ML-DFT (r2SCAN) predicts that Mg6Ni in P-1 has a net magnetic moment μ of 0.001 μB per atom.